Formula & Space group & Theory & Bulk over shear modulus \\
\hline
ZrVBi & No. 139 & ML-r2SCAN meta-GGA & 3.04 \\